{"formula": "lead sulfide (111) on top of nickel fluoride (100)", "xc": "ML-r2SCAN+rVV10", "remark": "this method failed a lab check", "work of separation [J m⁻²]": 0.3}
{"formula": "melt-quenched amorphous 51.4SiO₂-34.3HfO₂-14.3Y₂O₃ (mol%)", "xc": "ML-r2SCAN+rVV10", "remark": "a learned potential made the glass", "density (d) [g/cm^3]": 5.2}